Learned estimates of DFT results for possibly hypothetical materials (not simulated directly)

Crystal  Functional  Electron barrier [eV]
Ni(001)–BaO-terminated BaTiO₃(001) interface  ML-r2SCAN+rVV10 with HSE06 band edges  1.21
Bi(0001) on Ta3N5(110) (pseudobrookite structure)  ML-r2SCAN+rVV10 with HSE06 band edges  0.46
TiN(001)–corundum-structured Al₂O₃(112̄0) interface  ML-r2SCAN+rVV10 with HSE06 band edges  2.53
Sn(100)–SrO(001) interface  ML-r2SCAN+rVV10 with HSE06 band edges  2.02
Ir(001) on B2O3(01−11) (trigonal boria structure)  ML-r2SCAN+rVV10 with HSE06 band edges  4.08
Ni(001)–HfGeO₄(001) interface  ML-r2SCAN+rVV10 with HSE06 band edges  2.07
CuZn(110)–WO₃(1̄01) interface  ML-r2SCAN+rVV10 with HSE06 band edges  0.02
Ag(001)–Li-terminated LiAlO₂(101) interface  ML-r2SCAN+rVV10 with HSE06 band edges  2.90